amorphous Ti48Te29Al23 oxide
functional: ML-r2SCAN with HSE06's shift
remark: a learned potential made the glass; this method failed a lab check
predicted Tauc gap energy E_T: 3.8 eV